Values estimated by a neural network for materials that may not exist:

At the ML-r²SCAN+rVV10 level, C18H10FeN6Pd (Pnnm) shows a distance to the next valence band of 0.001 eV.
According to ML-r2SCAN, orthorhombic perovskite sodium trifluorozincate has a distance to the next valence band of 0.000 eV.
At the ML-r2SCAN level, CaInGaS4 (Cmcm, #63) shows a distance to the next valence band of 0.057 eV.
At the ML-r2SCAN level, Cu6Hg3Ge3Se4S8 (Cm, #8) shows a distance to the next valence band of 0.001 eV.